Machine-learning estimates, not calculations

With ML-estimated r²SCAN+rVV10, we obtain for a cubic TbHg (100)/hexagonal Cd (101̄0) junction a work of separation of 2 J/m². Calculations on a hexagonal Mn₅Ge₃ (101̄0)/monoclinic ZrTe₃ (001) junction with ML-estimated r²SCAN+rVV10 yield a work of separation of 0.9 J/m². Calculations on R-3m MgCN2(01-12) on Pnna BiTaO4(110) with ML-estimated r²SCAN+rVV10 yield a work of separation of 1 J/m². Calculations on a Pu2C3-type Y₂C₃ (110)/SiO₂ (100) (P4₁2₁2) junction with ML-estimated r²SCAN+rVV10 (remark: this method failed a lab check: work of separation) yield a work of separation of 3.3 J/m².